Calculated results with some random noise added

According to approximate HSE06, an Al atom occupying a B site beside substitutional Al on the B sublattice in bulk hexagonal BN (remark: Al_B–Al_B(0) has rearranged away from the named sites; Al_B–Al_B(-1) has rearranged away from the named sites) has a ε(0/-1) above the valence band maximum of 4.98 eV.

At the approximate HSE06 level, the nearest-neighbour pair of a single Al atom replacing Si and a single Al atom replacing Si in quartz (SiO2) (P3221) shows a binding energy (positive if they attract) (Fermi level at the conduction band's bottom) of -1.23 eV.

At the approximate r2SCAN level, Hf_Al bound to a nearest-neighbour Al vacancy in charge state -2 in Al2O3 (C2/m) (θ-phase) shows a long-range migration barrier (along [0 1 0]) of 2.58 eV.

According to approximate HSE06, Bi on Si's site next to a vacancy of Si in silicon has a binding energy (positive if they attract) (Bi_Si(+1) + v_Si(0) → Bi_Si–v_Si(+1)) of 1.63 eV.